Machine-learning estimates, not calculations

Task: estimate the ML-estimated HSE06 result for the N-Lu pair (N<sub>O</sub>–Lu<sub>Hf</sub>) in monoclinic HfO<sub>2</sub> [P2<sub>1</sub>/c, no. 14] (remark: shallow levels aren't counted).
Answer: (+2/+1) CTL above the VBM 1.53 eV

Task: estimate the estimated HSE06 result for a vacancy of Si next to interstitial vanadium (V, which isn't a vacancy) in diamond cubic Si [Fd-3m] (remark: shallow levels aren't counted).
Answer: acceptor ionization energy (0/-1) 0.76 eV

Task: estimate the estimated HSE06 result for the Y-Ba pair (Y<sub>Si</sub>–Ba<sub>Si</sub>) in β-N<sub>4</sub>Si<sub>3</sub> (remark: shallow levels aren't counted).
Answer: acceptor ionization energy (0/-1) 1.22 eV

Task: estimate the ML-estimated HSE06 result for the Te-Ga pair (Te<sub>O</sub>–Ga<sub>Sn</sub>) in α-OSn [P4/nmm, no. 129] (remark: shallow levels aren't counted).
Answer: acceptor ionization energy (0/-1) 0.33 eV

Task: estimate the estimated HSE06 result for H on Ge's site next to Zn on Ge's site in diamond-cubic Ge [Fd-3m] (remark: shallow levels aren't counted).
Answer: (-2/-3) CTL above the VBM 0.16 eV

Q: What does ML-HSE06 give for the C-Al pair (C<sub>i</sub>–Al<sub>In</sub>) in cubic In<sub>2</sub>O<sub>3</sub> (remark: shallow levels aren't counted)?
A: The (+1/0) CTL above the VBM is 2.53 eV.

Q: What does surrogate HSE06 give for Al on Y's site next to Mg on Y's site in cubic Y2O3 [Ia-3] (remark: shallow levels aren't counted)?
A: The (-1/-2) CTL above the VBM is 5.56 eV.

Q: What does ML-predicted HSE06 give for the Mn-S pair (Mn<sub>i</sub>–S<sub>O</sub>) in hexagonal La<sub>2</sub>O<sub>3</sub> [P-3m1, no. 164] (remark: shallow levels aren't counted)?
A: The (+6/+5) CTL above the VBM is 1.05 eV.

Q: What does ML-HSE06 give for the Si-N pair (Si<sub>Sr</sub>–N<sub>O</sub>) in tetragonal O<sub>3</sub>SrTi [I4/mcm, no. 140] (remark: shallow levels aren't counted)?
A: The (+1/-1) CTL above the VBM is 3.1 eV.

Task: estimate the ML-estimated HSE06 result for the Sc-Mo pair (Sc<sub>Ti</sub>–Mo<sub>Ti</sub>) in anatase O<sub>2</sub>Ti (remark: shallow levels aren't counted).
Answer: (+2/+1) CTL above the VBM 0.63 eV

Task: estimate the ML-estimated HSE06 result for the Li-As pair (Li<sub>i</sub>–As<sub>Hf</sub>) in ordered Hf<sub>0.5</sub>Zr<sub>0.5</sub>O<sub>2</sub> [Pc, no. 7] (an ordered alloy) (remark: shallow levels aren't counted).
Answer: (+2/0) CTL above the VBM 3.27 eV

Q: What does ML-predicted HSE06 give for Mn on Mg's site next to interstitial Mn in MgO [Fm-3m] (remark: shallow levels aren't counted)?
A: The (+2/+1) CTL above the VBM is 3.11 eV.

Q: What does ML-HSE06 give for the H-Be pair (H<sub>i</sub>–Be<sub>i</sub>) in 3C-CSi [F-43m, no. 216] (remark: shallow levels aren't counted)?
A: The (+3/+1) CTL above the VBM is 0.33 eV.

Q: What does estimated HSE06 give for the La-Hf pair (La<sub>Mo</sub>–Hf<sub>Mo</sub>) in 2H-MoS<sub>2</sub> (remark: shallow levels aren't counted)?
A: The (-1/-2) CTL above the VBM is 0.97 eV.

Q: What does estimated HSE06 give for Na on W's site next to interstitial H in 2H-WSe2 [P63/mmc] (remark: shallow levels aren't counted)?
A: The (-1/-2) CTL above the VBM is 0.71 eV.

Q: What does ML-predicted HSE06 give for As on O's site next to a vacancy of O in Si2N2O [Cmc21] (remark: shallow levels aren't counted)?
A: The (-1/-2) CTL above the VBM is 6.17 eV.